# Neural-network predictions for known or invented materials (not simulated directly)

[ML-r2SCAN+rVV10] ScGaTeW (P4/mmm): longitudinal elastic wave velocity (vl) = 4.05 km s⁻¹